Calculated results with some random noise added

approximate HSE06 predicts that the Al-on-Si substitution in the first coordination shell of Ti substituting for Si in beta-Si3N4 (P63/m) has a complex binding energy for total charge -1 of -0.03 eV.
approximate HSE06 gives a complex of a single Zn atom replacing Ga and Se on the As sublattice at nearest-neighbour separation in zinc-blende GaAs (F-43m) a binding energy evaluated at the conduction band's bottom of 0.54 eV.
approximate HSE06 gives one H atom in an interstitial position next to substitutional La on the Zr site in HfZrO4 (Pc) (an ordered alloy) a fixed-charge binding energy for La_Zr(-1) + H_i(-1) → La_Zr–H_i(-2) of 0.1 eV.
approximate HSE06 predicts that interstitial H beside substitutional Ga on the Si sublattice in alpha-quartz SiO2 has a thermodynamic charge transition level (+1/0) from the valence band of 0 eV.
approximate HSE06 predicts that the 1NN complex of In occupying one Ga site with the In_Ga substitutional defect in wurtzite GaN has a binding energy for E_F pinned at the valence band's top of 0.09 eV.
approximate r2SCAN predicts that the interstitial W atom carrying total charge +6 in bixbyite Sc2O3 (remark: r2SCAN's barrier changed by -1.05 eV from the smaller supercell to the larger, so it may not be converged in the cell's size; In r2SCAN a form with the displaced host atom further from the guest, or the host further rearranged, lies up to 1.3 eV below the lowest compact form) has a migration enthalpy (in all three dimensions) of 2.23 eV.
approximate HSE06 predicts that a complex of a lanthanum atom occupying a hafnium site and a Li_i interstitial in monoclinic HfO2 (P21/c) (remark: some electrons of La_Hf–Li_i(-1) may be the host's own) has a ε(0/-1) above the valence band maximum of 5.25 eV.
approximate HSE06 predicts that P replacing a Si atom next to interstitial O in 4H-SiC (remark: at or just beyond a band edge in HSE06) has a +2/+1 charge-state transition energy above the VBM of 0.12 eV.
approximate HSE06 gives the Ca_Zr-Ca_Zr pair in monoclinic ZrO2 (remark: the host may rearrange around Ca_Zr–Ca_Zr(+1); a lower state of Ca_Zr–Ca_Zr(+1) may be missing; the host may rearrange around Ca_Zr(0)) a fixed-charge binding energy (q = +1) of 0.24 eV.
approximate r2SCAN meta-GGA gives interstitial vanadium diffusion in rutile GeO2 (2+ charge state, unpaired electrons: 3) a barrier to migration in the [0 0 1] direction of 1.46 eV.
approximate HSE06 predicts that cobalt migration by the interstitial mechanism in GaP (F-43m) (zinc-blende, charge 0, unpaired electrons: 1) (remark: The search reached its limit of time before it had tried every likely hop, so a lower path is likelier than usual) has an activation energy for migration (in all three dimensions) of 0.03 eV.
approximate HSE06 gives a complex of C on the N site and a Ca_Al substitution in wurtzite AlN (P63mc) a depth of the 0/-1 level below the CBM of 4.88 eV.
approximate HSE06 gives a nearest-neighbor pair of a Sr atom occupying a La site and a Sr_La substitution in rhombohedral LaAlO3 a binding energy with pair and constituents neutral of 0.18 eV.
approximate HSE06 predicts that interstitial H and the C_Ge substitutional defect side by side in germanium has a ε(0/-1) above the valence band maximum of 0.32 eV.
approximate HSE06 predicts that the 1NN complex of the H_i defect with substitutional Ge on the La site in hexagonal La2O3 (P-3m1) (remark: the host may rearrange around Ge_La–H_i(-2); some electrons of Ge_La–H_i(-3) may be the host's own; the host may rearrange around Ge_La–H_i(-3)) has a ε(-2/-3) above the valence band maximum of 4.99 eV.
approximate HSE06 predicts that aluminum at a titanium site in rutile TiO2 (remark: sensitive to the host's soft mode) has a (+1/0) level measured from the valence band maximum of 0.83 eV.
approximate r2SCAN predicts that fluorine migration by the interstitial mechanism in Si (Fd-3m) (diamond-cubic, charge +1) (remark: At the lowest form or the saddle a carrier is only weakly bound, and spreads over much of the supercell) has an energy barrier for diffusion (excluding formation) (in all three dimensions) of 1.26 eV.
approximate HSE06 gives the P_S-V_S pair in bulk 2H-MoS2 a binding energy (positive if they attract) (P_S(-1) + v_S(0) + h⁺ → P_S–v_S(0)) of 0.34 eV.
approximate HSE06 gives the Al_Zn-H_i complex in zinc-blende ZnTe a transition level for +2/0 relative to the VBM of 0.96 eV.
approximate r2SCAN predicts that Zn_Pt bound to a nearest-neighbour Pt vacancy in Pt (fcc) has a migration barrier (in all three dimensions) of 1.39 eV.
approximate HSE06 predicts that Li at a site normally held by Be adjacent to the V_Be defect in α-BeO (remark: Li_Be–v_Be can rearrange into a lower defect) has a binding energy (Fermi level at the conduction band's bottom) of -1.41 eV.
approximate HSE06 predicts that a vacancy left by a missing O atom immediately neighbouring the F_O substitutional defect in α-Al2O3 has a binding energy of the +2 complex of -0.25 eV.
approximate HSE06 predicts that the O_N-V_N complex in Si2N2O (Cmc21) (remark: O_N–v_N(+4) can rearrange into a lower defect; O_N–v_N(+4) may not be converged; at or just beyond a band edge in HSE06) has a ε(+4/+2) referenced to the valence band edge of -0.44 eV.
approximate HSE06 gives La on Hf's site next to La on Hf's site in hafnon (HfSiO4) a charge-conserving binding energy for La_Hf(0) + La_Hf(+1) → La_Hf–La_Hf(+1) of 0.26 eV.